# Neural-network predictions for real and hypothetical materials (not calculations)

crystal, functional, remark, electron barrier [eV]
tantalum disilicide contact to germanium(110), ML-r²SCAN with HSE06 band edges, this method failed a lab check, 0.54